ML-r2SCAN predicts that the P–N exchange defect in BeSiPON₃ (space group P2₁/m) (charge: 0) has an energy to exchange two nearby atoms of 5.6 eV. ML-r2SCAN+rVV10 predicts that HfO₂-Lu₂O₃-La₂O₃ glass (molar ratio 56.1:25.2:18.7) (remark: a learned potential made the glass) has a Young's modulus of 114 GPa. ML-r2SCAN predicts that the erbium chromium sulfide Er₂CrS₄ (space group Pca2₁) has an electronic permittivity of 8. ML-r2SCAN predicts that MgIn3Al (space group I4mm) has a bulk modulus of 48 GPa. ML-r2SCAN predicts that Ba2FeCrAsO3 (space group P4/nmm) (remark: without LO-TO splitting) has a top optical phonon of 565 cm-1. ML-r2SCAN+rVV10 gives NiAl(110) bonded to scheelite-type BaWO₄(101) (remark: this method failed a lab check) a work of separation of 0.6 J/m². ML-r2SCANh gives the copper manganese gallium sulfide CuMnGaS₃ (space group Cc) an estimated band gap of 2.4 eV. ML-r2SCAN+rVV10 with HSE06 band edges predicts that Br(Se) in Mo₂Se₃S (space group P3m1) (remark: further charges may be stable) has a transition level above valence band (+1/0) of 1.0 eV. ML-r2SCAN with HSE06 band edges predicts that V(Zn) in silver zinc aluminum oxide AgZn₂AlO₄ (space group I4̄2m) (remark: further charges may be stable) has a transition level above valence band (0/-1) of 1.1 eV. ML-r2SCAN predicts that Sr₃BaB₄As₄O₂₀ (space group P1) has an electronic permittivity of 2.9. ML-r2SCAN gives Hf₀.₆Si₀.₄O₁.₆₆N₀.₂₃ glass (remark: a learned potential made the glass) a static dielectric constant of 13. ML-r2SCAN, quasi-harmonic to first order predicts that Gd₃Ni₂SnSb₂Ir (space group P1̄) has a mean linear thermal expansion at 300 K by r2SCAN of 11 10⁻⁶/K.